Machine-learning estimates, not calculations

estimated r²SCAN+rVV10 run on LiRhO2 (0001) on a HgI2 (001) substrate finished: W_sep = 0.43 J/m^2
estimated r²SCAN+rVV10 run on Pb (100) on a VN (100) substrate finished: W_sep = 0.84 J/m^2
estimated r²SCAN+rVV10 run on Ba3SnO (110) on a LaMg (110) substrate finished: W_sep = 0.83 J/m^2
estimated r²SCAN+rVV10 run on ZnTiO3 (0001) on a Li3As (10-10) substrate finished: W_sep = 1.43 J/m^2
estimated r²SCAN+rVV10 run on NdSF (001) on a ZnGa2Se4 (100) substrate finished: W_sep = 0.34 J/m^2
estimated r²SCAN+rVV10 run on TiTe2 (0001) on a NbB (001) substrate finished: W_sep = 1.4 J/m^2
estimated r²SCAN+rVV10 run on Na3P (0001) on a LiCl (100) substrate finished: W_sep = 0.3 J/m^2
estimated r²SCAN+rVV10 run on P63/mmc Cr2AlC(10-10) on I-4 Ni3P(110) finished: W_sep = 2.16 J/m^2